Values estimated by a neural network for real and hypothetical materials (not simulated directly):

Calculations on PrBiO3 in Pnma with ML-GW (G0W0 from r²SCAN) (remark: 4f levels left out) yield an estimated energy gap of 4.12 eV.
Calculations on PtNi<sub>3</sub>Co<sub>3</sub> in P6<sub>3</sub>/m, hexagonal with ML-DFT-HSE06 yield an estimated energy gap of 0.00 eV.
Calculations on Fe<sub>7</sub>CdCa<sub>3</sub>Sr<sub>5</sub>O<sub>24</sub> in Cm, monoclinic with ML-DFT-HSE06 yield an estimated energy gap of 0.00 eV.
Calculations on Ag<sub>2</sub>BRhO<sub>4</sub> in Cm, monoclinic with ML-DFT-HSE06 yield an estimated energy gap of 1.92 eV.
With ML-DFT-HSE06, we obtain for ScMgRbF<sub>6</sub> in Imma, orthorhombic an estimated energy gap of 8.66 eV.
Calculations on Sn<sub>3</sub>Se<sub>2</sub>O<sub>6</sub>I<sub>2</sub> in C2, monoclinic with ML-DFT-HSE06 yield an estimated energy gap of 2.56 eV.
Calculations on PbAc<sub>2</sub>Cs<sub>4</sub>I<sub>12</sub> in R-3m, rhombohedral with ML-DFT-HSE06 yield an estimated energy gap of 3.92 eV.
Calculations on SnScAgSeS<sub>2</sub> in Cmcm, orthorhombic with ML-DFT-HSE06 yield an estimated energy gap of 1.42 eV.
Calculations on Sc2In2N3O in Pm with ML-DFT-HSE06 yield an estimated energy gap of 0.44 eV.
With ML-DFT-HSE06, we obtain for ordered Hg<sub>0.5</sub>Cd<sub>0.5</sub>S in Pmn2<sub>1</sub>, orthorhombic an estimated energy gap of 1.19 eV.
Calculations on K3RuTa2O6(BO3)2 in Ama2 with ML-DFT-HSE06 yield an estimated energy gap of 2.22 eV.
Calculations on YBiO<sub>3</sub> in Cm, monoclinic with ML-DFT-HSE06 yield an estimated energy gap of 3.86 eV.
Calculations on B7GaSi8O28 in P2 with ML-PBE0 yield an estimated energy gap of 8.26 eV.
Calculations on Ac4O7 in P-1 with ML-HSEsol yield an estimated energy gap of 4.64 eV.
Calculations on AlCr2FeB4O12 in R3c with ML-DFT-HSE06 yield an estimated energy gap of 3.50 eV.
With ML-DFT-HSE06, we obtain for arsenic in R-3m, rhombohedral an estimated energy gap of 0.00 eV.
With ML-DFT-HSE06, we obtain for Co5CrN5 in C2/m an estimated energy gap of 0.00 eV.
With ML-DD-RSH-CAM with spin-orbit coupling, we obtain for Nb<sub>3</sub>CsO<sub>8</sub> in P2<sub>1</sub>/m, monoclinic an estimated energy gap of 6.28 eV.
Calculations on ordered CdGa<sub>0.875</sub>Al<sub>0.125</sub>PS in P1, triclinic with ML-DFT-HSE06 yield an estimated energy gap of 2.19 eV.
Calculations on SnAg<sub>8</sub>Sc<sub>2</sub>ZrS<sub>11</sub> in Cmc2<sub>1</sub>, orthorhombic with ML-DD-RSH-CAM with r²SCAN's spin-orbit coupling yield an estimated energy gap of 2.28 eV.
With ML-DFT-HSE06, we obtain for RbBaSb3H6Cl12 in P-3m1 an estimated energy gap of 4.25 eV.
Calculations on VAg<sub>2</sub>BaSe<sub>3</sub>S in P1, triclinic with ML-DFT-HSE06 yield an estimated energy gap of 0.85 eV.
Calculations on Na5SrTaP4 in Cc with ML-DFT-HSE06 yield an estimated energy gap of 2.11 eV.
With ML-HSEsol, we obtain for ordered MgTe<sub>0.25</sub>S<sub>0.75</sub> in Pmn2<sub>1</sub>, orthorhombic an estimated energy gap of 3.83 eV.